Formula  Space group  Method  Optical reflectivity R at 650 nm [%]
La2Bi3C  Cmce  ML-r²SCAN  52.7
Ir2InGe2  Aem2  ML-r²SCAN  46.1
TaV₂Ni  Pm  ML-r²SCAN  62.7
In₅Ag  Cmmm  ML-r²SCAN  88.7
La₅S₄F  I4  ML-r2SCAN+rVV10  63.4
BaAu₄In  C2/m  ML-r²SCAN  66.4
Sc8CP3Te3  R-3m  ML-r²SCAN  30.5
YSbSn₆  Pmm2  ML-r²SCAN  72.2
LaMgPt2Ge2  Immm  ML-r²SCAN  47.0
Sc3Au7Te3  P63/m  ML-r²SCAN  50.6
Y₄SnPSe₂  C222₁  ML-r2SCAN+rVV10  33.2
Ca₂MgGe₃Si₄  P4̄m2  ML-r²SCAN  52.3
CaSc₂SnC  P4/mmm  ML-r²SCAN  44.4
Sr₃Ag₃Zn  C2/m  ML-r²SCAN  66.6
Sc₄ZnCr₂In₂C₃  I4/mmm  ML-r²SCAN  49.3
Hf₆MoGe  I4/mmm  ML-r²SCAN  54.3
YCuIn  Pnma  ML-r²SCAN  55.9
Ba₈Pt₄O₃  I4/mmm  ML-r2SCAN+rVV10  26.3
Ba2RuCuGa6  R-3m  ML-r²SCAN  52.4
TeZr₆Al  P4/mmm  ML-r²SCAN  57.5
Sc₅Co₄Ni  P4/mmm  ML-r²SCAN  43.6
La₂Rh₃AgSb₄  P4̄m2  ML-r²SCAN  42.7
HfAg₄Zn₃  Pc  ML-r²SCAN  65.6
La3Cu2In4  C2/m  ML-r²SCAN  53.8